Approximate values from a learned model for real and hypothetical materials (not simulated directly):

Crystal & Space group & Case & Theory & Remark & Result \\
\hline
Si$_{2}$B$_{14}$Ir$_{7}$Rh & P2/m, No. 10 & (10$\bar{1}$)-oriented surface & an ML model of the study of adsorption in HSE06 (starting from r²SCAN+rVV10's structures) & - & adsorption energy E$_{ads}$ of O at the HSE06 level -0.78 eV \\
KTlZn$_{2}$(SbSe$_{3}$)$_{2}$ & P$\bar{1}$, No. 2 & - & ML-HSE06 & - & predicted band-gap energy 2.12 eV \\
Ta4V2C3As3 & C2/c & - & ML-r2SCAN & - & bulk modulus 215 GPa \\
MgGd$_{4}$O$_{7}$ & P$\bar{1}$, No. 2 & neutral vacant O site, O-rich & ML-r2SCAN & - & formation enthalpy 6.45 eV \\
LaIn2Co6 & P6/mmm & - & ML-r2SCAN & - & bulk modulus 109 GPa \\
amorphous SiO$_{2}$/HfO$_{2}$ interface modified by an oxide layer of 75 at.% Mg and 25 at.% Mo on a cation basis & - & - & ML-r2SCAN & a learned potential made the glass; this method failed a lab check; the HfO2 is largely crystalline & ΔV$_{th}$ -0.279 V \\
Rb$_{2}$AlH$_{4}$F & P4/mmm, No. 123 & - & ML-HSE06 & - & predicted band-gap energy 3.74 eV \\
amorphous SiO$_{2}$/HfO$_{2}$ interface modified by an oxide layer of 75 at.% Y and 25 at.% Ag on a cation basis & - & - & ML-r2SCAN & a learned potential made the glass; this method failed a lab check; the HfO2 is largely crystalline & ΔV$_{th}$ -0.705 V \\
Bi$_{2}$CaO$_{4}$ & P4$_{2}$/mbc, No. 135 & - & ML-r2SCAN & - & effective mass of electrons 0.91 m_e \\
Ho$_{2}$ScAuW$_{6}$Ir$_{2}$ & P3m1, No. 156 & (01$\bar{1}$3)-oriented surface & ML-r2SCAN & - & E$_{surf}$ 2.47 J/m2 \\
HfO$_{2}$ with an YC overlayer & - & - & ML-r2SCAN & a learned potential made the glass; this method failed a lab check & effective work function 3.35 eV \\
Ga$_{4}$AgP$_{2}$Se$_{2}$S$_{7}$ & P2$_{1}$/c, No. 14 & - & ML-r²SCAN and r²SCAN+rVV10 & - & high-frequency dielectric constant 6.03 \\